Values estimated by a neural network for real and hypothetical materials.

Sn$_6$ZnMg$_2$CaSr$_2$As$_{12}$ in No. 8, T = 300 K | ML-r²SCAN | 50% quantile of the κ$_L$-weighted phonon frequency distribution 32.9 1/cm
CaSnP2 in I-42d, at 300 K | ML-r²SCAN | 50% quantile of the κ$_L$-weighted phonon frequency distribution 44.2 1/cm
Be$_3$Si$_3$B$_5$N$_3$ in No. 15, T = 300 K | ML-r²SCAN | 50% quantile of the κ$_L$-weighted phonon frequency distribution 145 1/cm
TiRbSe$_2$S in No. 2, T = 300 K | ML-r²SCAN | 50% quantile of the κ$_L$-weighted phonon frequency distribution 40.3 1/cm